ML-r²SCAN gives crystalline AlTiN2 on amorphous ZrO2 (remark: a learned potential made the glass; this method failed a lab check) a WF_eff of 3.52 eV. ML-r2SCAN+rVV10 gives Sr$_{3}$Al$_{3}$WSe$_{8}$ [C2] a hole effective mass m$_{p}$* of 4.5 m_0. ML-r2SCAN+rVV10 predicts that the Ti-terminated pentatitanium trisilicide (10−11)/lanthanum(111) interface (remark: this method failed a lab check) has a separation work of 2.66 J m⁻². ML-r²SCAN gives La$_{2}$Pd$_{3}$Si$_{5}$ [Ibam] a ΔH$_{f}$ of -0.86 eV/atom. ML-r²SCAN gives LaZn$_{2}$SiMo$_{2}$N$_{7}$ [P2$_{1}$/m] an ε$_{s}$ of 20.7. ML-r2SCAN+rVV10 gives Na2CeYNi2S6 [Cmcm] a shear modulus of 27.3 GPa. ML-r²SCAN predicts that Ca$_{2}$Hf$_{5}$O$_{12}$ [P-1] has a hole effective mass m$_{p}$* of 4.9 m_0. ML-r2SCAN+rVV10 predicts that CsUTiTe$_{5}$ [Pmma] has a bulk modulus of 29.2 GPa. ML-r2SCAN and r2SCAN+rVV10 predicts that Ag$_{2}$In$_{2}$Te$_{3}$S [C2] has an ε$_{s}$ of 12.0. ML-r2SCAN+rVV10 with HSE06 band edges gives a Se-on-Zn antisite in HgZn$_{3}$Se$_{4}$ [I-42m] (remark: further charges may be stable) a (+1/0) level relative to the valence band maximum of 0.49 eV. ML-r²SCAN predicts that Hf$_{3}$Mn$_{2}$Ga$_{4}$Co$_{4}$ [P4$_{2}$nm] has a ΔH$_{f}$ of -0.35 eV/atom. an ML model of a dielectric-dependent hybrid+SOC gives the β-Al$_{1.5}$In$_{0.25}$Ga$_{0.25}$O$_{3}$/β-Al$_{1.25}$Ga$_{0.75}$O$_{3}$ heterojunction, pseudomorphic on β-Al$_{0.75}$Ga$_{1.25}$O$_{3}$(010) (remark: this method failed a lab check) a valence band step from β-Al$_{1.25}$Ga$_{0.75}$O$_{3}$ to β-Al$_{1.5}$In$_{0.25}$Ga$_{0.25}$O$_{3}$ of -0.13 eV. ML-r2SCAN+U gives Ca$_{2}$Co$_{4}$SO$_{7}$ [P2$_{1}$/m] (remark: without LO-TO splitting) a highest Γ-point phonon frequency of 725 cm^-1. ML-r²SCAN predicts that KNaZrS$_{3}$ [C2/c] (remark: without LO-TO splitting) has a highest Γ-point phonon frequency of 379 cm^-1. ML-r²SCAN predicts that MgAlO(BO$_{3}$) [Pna2$_{1}$] has a bulk modulus of 121 GPa. ML-r²SCAN gives SiO$_{2}$/HfO$_{2}$ (amorphous, oxide dipole layer with Sc/Ta = 75/25) (remark: a learned potential made the glass; this method failed a lab check; the HfO2 is largely crystalline) a ΔV$_{th}$ of -0.100 V.